Estimated by a model fitted to DFT

rhombohedral NiTiO3(0001) covered by tetragonal Zr2Ni(110)
functional: surrogate r2SCAN+rVV10
remark: this method failed a lab check: work of separation
work per unit area to separate the interface into two free surfaces: 3.82 J/m²

hexagonal Co(10-11) covered by cubic Pb(111)
functional: surrogate r2SCAN+rVV10
work per unit area to separate the interface into two free surfaces: 2.45 J/m²